Estimates, from a fitted model

# ML-estimated elastic constant c11 [GPa]; ML-estimated volume per atom V₀ [Å³/atom]; ML-estimated formation enthalpy [eV/atom]
LiYb3Br4O6 106 17.68 -2.41
TiAgCu2 187 14.13 -0.06
CdI 26.6 33.8 -0.51
Ti0.95Zr0.05B1.97 649 8.71 -1.10